These calculated values have been blurred a little, so none is exact.

At the approximate HSE06+SOC level, the CBM of InAs0.9375Sb0.0625 relative to Al0.625Ga0.375Sb for the AlxGa1−xSb (x = 0.625)–InAs1−xSbx (x = 0.0625) heterointerface on a (110) InAs substrate is -1.1 eV.
The approximate HSE06+SOC prediction for the CBM of In0.0625Al0.9375P0.0625Sb0.9375 relative to In0.5Al0.5As0.5625Sb0.4375 of the In0.5Al0.5As0.5625Sb0.4375–In0.0625Al0.9375P0.0625Sb0.9375 heterointerface on a (001) InAs substrate is 0.6 eV.
We report the approximate HSE06+SOC CBM of AlAs0.125Sb0.875 relative to GaSb for the GaSb–AlAs1−xSbx (x = 0.875) heterointerface on a (001) GaSb substrate as 0.6 eV.
For ZnS0.75Te0.25/MgS0.875Se0.0625Te0.0625 on GaAs(001), approximate HSE06+SOC gives the CBM of MgS0.875Se0.0625Te0.0625 relative to ZnS0.75Te0.25 as about 0.35 eV.
Property: CBM of Hg0.625Cd0.375S0.6875Te0.3125 relative to Zn0.375Cd0.625S0.4375Te0.5625; system: the Zn0.375Cd0.625S0.4375Te0.5625–Hg0.625Cd0.375S0.6875Te0.3125 heterointerface on a (001) ZnTe substrate; approximate HSE06+SOC value: about -0.80 eV.
Entry for the ZnS1−xSex (x = 0.75)–MgS1−xSex (x = 0.1875) heterointerface on a (001) GaAs substrate: approximate HSE06+SOC CBM of MgS0.8125Se0.1875 relative to ZnS0.25Se0.75 = about 0.32 eV.
